# Surrogate-model predictions (not calculations)

ML-DFT (r2SCAN) gives Rh2NbGa (space group I4/mmm) an interband contribution to ε_2 at 1.25 eV of 24.
ML-r²SCAN+rVV10 gives the (101) Sr₅As₃F surface (space group I4/mcm, tetragonal) (from the bulk band edges) an electron affinity of 1.4 eV.
ML-r²SCAN+U predicts that Cr3GeSb2P3O18 (space group Pbcn) has a c-axis hole effective mass of 12 m₀.
ML-HSE06+SOC gives the interface of GaN with InGaN (6.25% In) grown on ZnO(0001) a predicted energy gap of In₀.₀₆₂₅Ga₀.₉₃₇₅N of 2.9 eV.